{"compound": "film of a-La2Si2O7 on 4H-SiC", "method": "ML-r2SCAN with hybrid band edges", "remark": "a learned potential made the glass; this method failed a lab check", "conduction band offset (La2Si2O7 minus 4H-SiC) [eV]": 1.80}
{"compound": "ordered SrSe0.5Te0.5", "space_group": "P3m1", "method": "ML-r2SCAN+rVV10", "hole effective mass m_h* [m_e]": 0.81}